Estimated by a model fitted to DFT

Task: estimate the ML-estimated r2SCAN+rVV10 result for P63/mmc Zn(0001) on P63/mmc Pm(0001).
Answer: work of separation 2.23 J m-2

Task: estimate the ML-estimated r2SCAN+rVV10 result for the Pt$_2$Si(101)/ScTaO$_4$(010) interface (remark: this method failed a lab check: work of separation).
Answer: work of separation 0.69 J m-2

Q: What does ML-estimated r2SCAN+rVV10 give for P4/nmm TaMoN(001) on P4/nmm LaOCl(001) (remark: this method failed a lab check: work of separation)?
A: The work of separation is 0.53 J m-2.

Q: What does ML-estimated r2SCAN+rVV10 give for the ScNi$_2$(100)/TiSb$_2$(110) interface?
A: The work of separation is 3 J m-2.